Values estimated by a neural network (not simulated directly).

Q: What does ML-HSE give for the (301) surface of C10H12N2O3S in P-1 (from the bulk band edges)?
A: The ionization energy is 6.13 eV.

Task: estimate the ML-HSE result for triclinic Ba2P2O7(100) surface in P-1 (from the bulk band edges).
Answer: ionization energy 7.40 eV

Task: estimate the ML-r²SCAN result for monoclinic PtGeSe4(210) surface in P2/m (from the bulk band edges).
Answer: ionization energy 5.57 eV

Task: estimate the ML-r²SCAN result for trigonal Tl3SmPmF15(11-22) surface in P-31m (from the bulk band edges) (remark: 4f levels left out).
Answer: ionization energy 9.67 eV